A fitted model's guesses (not calculations).

ZnMg2TeO6 (Pna2_1, orthorhombic) by ML-r2SCAN+rVV10 -> estimated bandgap energy 3.0 eV
Pd3LaSi (P4mm, tetragonal), (001) face by ML-r²SCAN -> work function Φ 2.6 eV
Zn15AgPd4 (P4/mmm, tetragonal) by ML-r²SCAN -> K0 127 GPa
In3Nb15Ti2P4C7 (R3m, rhombohedral), (01-18) face by ML-r²SCAN -> surface energy 2.1 J/m2
crystalline Au3Ta on amorphous HfO2 with 4.5 O/nm² between them by ML-r²SCAN (remark: a learned potential made the glass) -> unrelaxed W_sep 3.4 J/m2
CuMn2Se4O12 (P2_1/c, monoclinic) by ML-r2SCAN+U+rVV10 -> estimated bandgap energy 1.2 eV
Ga7Y2La5O21 (R3, rhombohedral) by ML-r2SCAN+U -> elastic shear modulus 82 GPa
NbAgRb2Se4 (Fddd, orthorhombic), selenium-site vacancy by ML-HSE (remark: further charges may be stable) -> (+/0) level relative to the valence band maximum 0.9 eV
β-Ga0.5Al1.5O3/β-AlGaO3 heterojunction, coherently strained to (010)-oriented β-Al1.5Ga0.5O3 by an ML model of a dielectric-dependent hybrid with spin–orbit coupling (remark: this method failed a lab check) -> VBM of β-Al1.5Ga0.5O3 relative to β-AlGaO3 -0.1 eV
ZrAlAgSe4 (P4_122, tetragonal), (110) face by ML-r²SCAN -> surface energy 0.4 J/m2
HfMnN (P2_1/m, monoclinic) by ML-LDA -> K0 232 GPa
Pca2_1 Bi2MoO6(100) on a C2/c ZnSiO3(110) substrate by ML-r2SCAN+rVV10 with HSE06 band edges -> VBM of Bi2MoO6 relative to ZnSiO3 0.6 eV